A fitted model's guesses for possibly hypothetical materials.

Q: What does ML-HSE06 + spin-orbit coupling give for AsCa2InSe4 (I-4, #82)?
A: The electron effective mass m* is 0.52 m0.

Q: What does ML-DFT (r2SCAN) give for AuF38Hg14Tl7 (Cm, #8)?
A: The electron effective mass m* is 3.6 m0.

Q: What does ML-r²SCAN+rVV10 give for BeBr4In2 (P-3m1, #164)?
A: The electron effective mass m* is 0.55 m0.

Task: estimate the ML-r²SCAN+rVV10 result for Cs2TlRuBr6 (P-1).
Answer: electron effective mass m* 4.1 m0

Q: What does ML-r²SCAN+rVV10 give for CeFeInCl6 (P42nm)?
A: The electron effective mass m* is 33 m0.

Q: What does ML-DFT (r2SCAN) give for F6IK2 (C2/m, #12)?
A: The electron effective mass m* is 6.4 m0.

Task: estimate the ML-r²SCAN+rVV10 result for CsKO2Pt (Imm2, #44).
Answer: electron effective mass m* 2.52 m0

Q: What does ML-DFT (r2SCAN) give for La3Mg3O14SbSi2 (P321, #150)?
A: The electron effective mass m* is 0.73 m0.

Q: What does ML-DFT (r2SCAN) give for MgO6TaV (P4_2nm, #102)?
A: The electron effective mass m* is 2.8 m0.

Task: estimate the ML-r²SCAN+rVV10 result for C8H8INO4S (P-1).
Answer: electron effective mass m* 6.2 m0

Q: What does ML-r²SCAN+rVV10 give for BaO4Ra (C2/m, #12)?
A: The electron effective mass m* is 0.66 m0.

Task: estimate the ML-r²SCAN+U result for Co7CuGd3K7O20 (Pm, #6).
Answer: electron effective mass m* 3.7 m0

Task: estimate the ML-r²SCAN+rVV10 result for AtCl5K6 (C2/m, #12).
Answer: electron effective mass m* 0.41 m0

Task: estimate the ML-r²SCAN+rVV10 result for BrCuHgSe (Pmma, #51).
Answer: electron effective mass m* 0.28 m0

Q: What does ML-DFT (r2SCAN) give for BaO6SeW (P2_1/c, #14)?
A: The electron effective mass m* is 4.3 m0.

Task: estimate the ML-r²SCAN+rVV10 result for Sr2P2Se6 (P21/c).
Answer: electron effective mass m* 1.30 m0

Q: What does ML-DFT (r2SCAN) give for AlF6LiNa2 (Fm-3m, #225)?
A: The electron effective mass m* is 0.60 m0.

Task: estimate the ML-r²SCAN+rVV10 result for Sr5GeSb2 (Pnma).
Answer: electron effective mass m* 0.59 m0

Q: What does ML-r²SCAN+rVV10 give for Ba2CdNi6O19Si5 (P-1, #2)?
A: The electron effective mass m* is 11.4 m0.

Task: estimate the ML-DFT (r2SCAN) result for Mg7Ga3Sb3S7 (Pmm2).
Answer: electron effective mass m* 0.234 m0

Q: What does ML-r²SCAN+rVV10 give for Br4Li2Mg (Fmmm, #69)?
A: The electron effective mass m* is 0.35 m0.

Q: What does ML-DFT (r2SCAN) give for Li4O6PbSn (C2, #5)?
A: The electron effective mass m* is 0.52 m0.

Task: estimate the ML-DFT (r2SCAN) result for Cs2H9Re (P-62m, #189).
Answer: electron effective mass m* 2.56 m0

Q: What does ML-r²SCAN+rVV10 give for C12H9YO4 (P-1)?
A: The electron effective mass m* is 5.7 m0.